# Neural-network predictions

With ML-r²SCAN with HSE06 band edges, we obtain for a tellurium-site vacancy in Mg2Te3V (space group No. 12) (in the growth regime where the defect forms most readily) (remark: further charges may be stable) a formation energy with Fermi level in mid gap of 2.22 eV.